| crystal | space group | functional | remark | result |
|---|---|---|---|---|
| RaSrUN2O2 | Fdd2 | ML-hybrid DFT (HSE06) | - | estimated band gap 2.59 eV |
| Li1 Ni2(001) | I4/mmm, no. 139 | an ML model of the study of adsorption in HSE06+D4 (starting from r2SCAN's structures) | - | adsorption energy of hydrogen from HSE06 with the D4 dispersion correction -0.82 eV |
| Im-3m Na(110) on I-43d Cu15Si4(100) | - | ML-r2SCAN+rVV10 | this method failed a lab check | interface separation energy 1.42 J/m² |
| MgGa2 on AlP(001) | - | ML-r2SCAN with HSE06 band edges | this method failed a lab check | n-type SBH 0.50 eV |